Surrogate-model predictions

When B(Hf) diffusing via V(Hf) in the -5 charge state in HfO2 (monoclinic) is calculated with estimated HSE06, the migration barrier is 2.36 eV.